# Learned estimates of DFT results for materials that may not exist

crystal & symmetry & functional & remark & result \\
\hline
rhombohedral Mg$_2$Mn$_3$Al & R-3m & ML-r²SCAN & - & shear modulus 53 GPa \\
triclinic GaSbSeS$_3$ & P1 & ML-r²SCAN & - & electron effective mass 0.69 m_e \\
hexagonal Y$_3$Pd$_2$PtSn$_3$ & P-62m & ML-r²SCAN & - & formation energy -1.05 eV/atom \\
Cmcm YSi(001) on F-43m ZnSe(110) & - & ML-r²SCAN+rVV10 with HSE06 band edges & this method failed a lab check & electron barrier 0.69 eV \\